Values estimated by a neural network for possibly hypothetical materials (not simulated directly).

ML-r2SCAN run on CoPd3Sr2 (R-3m, No. 166) finished: small-sphere absorption in water over the 700–1350 nm range = 5.13 μm²/μm³
ML-r2SCAN run on Al26Mg11PdSr15 (P-3, No. 147) finished: small-sphere absorption in water over the 700–1350 nm range = 4.23 μm²/μm³
ML-r2SCAN run on CaIn3Rh2 (P6/mmm) finished: small-sphere absorption in water over the 700–1350 nm range = 7.19 μm²/μm³
ML-r2SCAN run on Y2Pt2Cd (Immm) finished: small-sphere absorption in water over the 700–1350 nm range = 6.62 μm²/μm³
ML-r2SCAN run on AlCrInPt12Rh (P2, No. 3) finished: small-sphere absorption in water over the 700–1350 nm range = 3.21 μm²/μm³
ML-r2SCAN run on In2NbZr5 (Pbam, No. 55) finished: small-sphere absorption in water over the 700–1350 nm range = 4.38 μm²/μm³
ML-r2SCAN run on Bi3Pd4Pt2ScSr3 (Cm, No. 8) finished: small-sphere absorption in water over the 700–1350 nm range = 7.02 μm²/μm³
ML-r2SCAN run on Ba3OsRh5Sn16 (Cmmm, No. 65) finished: small-sphere absorption in water over the 700–1350 nm range = 5.09 μm²/μm³
ML-r2SCAN run on Bi2Pd8Pt (Immm, No. 71) finished: small-sphere absorption in water over the 700–1350 nm range = 3.86 μm²/μm³
ML-r2SCAN run on Rh3VZn2 (Cmmm, No. 65) finished: small-sphere absorption in water over the 700–1350 nm range = 3.26 μm²/μm³
ML-r2SCAN run on Ag9Au12Sn2Zn7Zr2 (Immm, No. 71) finished: small-sphere absorption in water over the 700–1350 nm range = 3.16 μm²/μm³
ML-r2SCAN run on CuPd3Te6 (R3, No. 146) finished: small-sphere absorption in water over the 700–1350 nm range = 3.79 μm²/μm³
ML-r2SCAN run on Ca2Pd6Zn (P4/mmm) finished: small-sphere absorption in water over the 700–1350 nm range = 5.84 μm²/μm³
ML-r2SCAN run on B4CCr2Rh2ScSi (P3m1, No. 156) finished: small-sphere absorption in water over the 700–1350 nm range = 4.39 μm²/μm³
ML-r2SCAN run on Ge2RuSr2 (C2/m, No. 12) finished: small-sphere absorption in water over the 700–1350 nm range = 7.15 μm²/μm³
ML-r2SCAN run on Ag3AlAu4Sr24 (P63/mmc, No. 194) finished: small-sphere absorption in water over the 700–1350 nm range = 6.85 μm²/μm³
ML-r2SCAN run on Ge2HfIr2 (I4/mmm, No. 139) finished: small-sphere absorption in water over the 700–1350 nm range = 5.88 μm²/μm³
ML-r2SCAN run on Au4MgSr3 (Im-3m, No. 229) finished: small-sphere absorption in water over the 700–1350 nm range = 7.91 μm²/μm³
ML-r2SCAN run on Ga3TiZr (I-4m2, No. 119) finished: small-sphere absorption in water over the 700–1350 nm range = 5.35 μm²/μm³
ML-r2SCAN run on CaPd6Sn4 (P-6m2, No. 187) finished: small-sphere absorption in water over the 700–1350 nm range = 5.77 μm²/μm³
ML-r2SCAN run on Al3Au7Zr2 (P2221, No. 17) finished: small-sphere absorption in water over the 700–1350 nm range = 4.86 μm²/μm³
ML-r2SCAN run on Bi2In8Ir (P-1, No. 2) finished: small-sphere absorption in water over the 700–1350 nm range = 3.09 μm²/μm³
ML-r2SCAN run on BaGeHfMgZn8 (P-6m2, No. 187) finished: small-sphere absorption in water over the 700–1350 nm range = 3.81 μm²/μm³
ML-r2SCAN run on Co3TeS (Ama2) finished: small-sphere absorption in water over the 700–1350 nm range = 4.10 μm²/μm³
ML-r2SCAN+rVV10 run on Au4Bi6La3Mg2Pt3 (P4/nmm, No. 129) finished: small-sphere absorption in water over the 700–1350 nm range = 4.93 μm²/μm³
ML-r2SCAN run on As2BaNi2 (I4/mmm, No. 139) finished: small-sphere absorption in water over the 700–1350 nm range = 10.7 μm²/μm³
ML-r2SCAN+rVV10 run on ZrTeS (P1) finished: small-sphere absorption in water over the 700–1350 nm range = 2.81 μm²/μm³
ML-r2SCAN+rVV10 run on La4SbTe2S (P2/m) finished: small-sphere absorption in water over the 700–1350 nm range = 19.3 μm²/μm³
ML-r2SCAN run on BaCoSn2 (R-3m) finished: small-sphere absorption in water over the 700–1350 nm range = 6.97 μm²/μm³
ML-r2SCAN run on AuCuSi (P4/nmm, No. 129) finished: small-sphere absorption in water over the 700–1350 nm range = 4.31 μm²/μm³
ML-r2SCAN run on AgRu4Zr5 (P4/mmm, No. 123) finished: small-sphere absorption in water over the 700–1350 nm range = 4.54 μm²/μm³
ML-r2SCAN run on Ag11AuBa (C2/m, No. 12) finished: small-sphere absorption in water over the 700–1350 nm range = 2.76 μm²/μm³